Surrogate-model predictions:

Formula & Space group & System & Method & Remark & Result \\
\hline
U7MoS3O21 & C2/c, No. 15 & - & ML-r²SCAN & - & maximum polar-mode LO frequency ωLO 955 cm^-1 \\
Mg3LaBi8 & P3m1, No. 156 & - & ML-r²SCAN & - & unscreened Drude plasma energy 3.33 eV \\
Ac2SnCl2 & R-3m & - & ML-r²SCAN+SOC & - & band gap Eg including spin-orbit coupling (r2SCAN) 0.66 eV \\
KMoSbO5 & P4/m, No. 83 & - & ML-r²SCAN & - & normal-incidence reflectance below the band gap 0.084 \\
RbSeF5 & Pnma, No. 62 & - & ML-r²SCAN shifted to the HSE06 gap & - & optical absorption edge at 1 μm⁻¹ (direct transitions only) 6.90 eV \\
TlSrF3 & P63/mmc, No. 194 & absolute temperature 300 K & ML-r²SCAN+U & - & v_median of heat-carrying phonons 1.64 km/s \\
Fr2TlF5 & P4/mmm, No. 123 & - & ML-r²SCANh & - & net magnetic moment μ 0.000 μB/atom \\
Pr3CeO6 & R-3, No. 148 & - & ML-r²SCAN+U & 4f levels left out & predicted smallest direct band-gap energy Eg,dir 1.15 eV \\
HoGa2BiO6 & C2/c, No. 15 & absolute temperature 300 K & ML-r²SCAN+U & - & ω at 50% κph accumulation 43.3 cm^-1 \\
C12H22Si2 & P21/c, No. 14 & - & ML-r²SCAN+rVV10 shifted to the HSE06 gap & - & birefringence Δn at 589 nm 0.130 \\
S2GeSi & I-42d, No. 122 & - & ML-r²SCAN & - & electron effective mass in the ab plane 0.55 m₀ \\
CsCuBr2 & R-3m, No. 166 & - & ML-r²SCAN+rVV10 & - & energy distance from the lowest conduction band to the next 2.08 eV \\
Ti3AlC(100) [Pm-3m]/Pd2B(010) [Pnnm] interface & - & - & ML-r²SCAN+rVV10 & - & shortest film–substrate distance 2.20 angstrom \\
Rh2InAu & Pm-3m & - & ML-r²SCAN & - & interconnect figure of merit ρλ 9.5 ×10⁻¹⁶ Ω m² \\
CaW2O6 & C2/m & - & ML-r²SCAN+U & - & frequency of the highest longitudinal optical (LO) mode at the Γ point 790 cm^-1 \\
Al2SeS2 & I41md & - & ML-r²SCAN & - & Debye temperature from the mean phonon frequency 503 K \\